# Approximate values from a learned model for materials that may not exist (not calculations)

formula & space group & case & theory & median lifetime (heat carriers) [ps] \\
\hline
Sr$_5$Sn$_2$P$_6$ & Pbam, #55 & at 300 K & ML-r2SCAN+rVV10 & 13.6 \\